Estimates from a network trained on simulations for real and hypothetical materials.

[ML-r2SCAN] crystalline Hf3Ti on top of HfSiO4 (remark: a learned potential made the glass): rigid work of separation = 3.31 J/m^2